Surrogate-model predictions

surrogate HSE06 hybrid DFT gives migration of the Se$_{O}$–V$_{O}$ pair in hexagonal La$_2$O$_3$ (P-3m1, No. 164) (net charge 0) a migration barrier of 3 eV. ML-r2SCAN meta-GGA predicts that O migration by the vacancy mechanism in SiC (F-43m) (3C, on Si's site, paired with a vacancy of Si, charge -1) has a migration barrier of 4.9 eV. ML-predicted r2SCAN meta-GGA gives C migration by the interstitial mechanism in Si (Fd-3m) (diamond-cubic, charge -1) a migration barrier of 0.55 eV. surrogate HSE06 hybrid DFT gives Zr$_{i}$ diffusion in zincblende ZnTe (F-43m, No. 216) (doubly positive) a migration barrier of 1.54 eV.